Machine-learning estimates for materials that may not exist (not first-principles results).

compound & symmetry & theory & longitudinal sound velocity v_L [km/s] \\
\hline
Fr6Si2Pd3I10Br12 & P2_1/m & ML-r²SCAN+rVV10 & 2.08 \\
SiTe6H6C3O3 & I4/mmm & ML-r²SCAN+rVV10 & 3.27 \\
Zr5Ta10Pd3 & C2/m & ML-r²SCAN & 4.33 \\
Y4Hf6Co5As2P3 & Cc & ML-r²SCAN & 5.02 \\
La3YNi3Pt17 & Imm2 & ML-r²SCAN & 4.18 \\
Ni5SnSi & P-3m1 & ML-r²SCAN & 5.74 \\
NiGd2O4 & Pnma & ML-r²SCAN & 5.07 \\
Li4B10O15(OH)4 & C2/c & ML-r²SCAN & 6.60 \\
Ag5Zn2 & C2/c & ML-r²SCAN & 3.74 \\
Y2GaN & R3m & ML-r²SCAN & 5.48 \\
Ni2BAu & P-4m2 & ML-r²SCAN & 4.83 \\
Sc2Pd3Ni2 & C2/m & ML-r²SCAN & 5.08 \\